| Compound | Symmetry | Method | Remark | Result |
|---|---|---|---|---|
| Mg2CrGa3 | #63 | ML-DFT-r2SCAN | - | bulk modulus B 67 GPa |
| Ra8Sc4Cu3NiO16(011) | #14 | ML-DFT-r2SCAN | - | ionization potential 2.57 eV |
| germanium–Ge0.5Si0.5 heterointerface (substrate: Si0.75Ge0.25(001)) | - | ML-HSE06 + spin-orbit coupling | this method failed a lab check | valence band lineup (first layer measured from the second layer) 0.54 eV |
| Ca16Ir3RhAu2 | #8 | ML-DFT-r2SCAN | - | predicted energy gap 0.00 eV |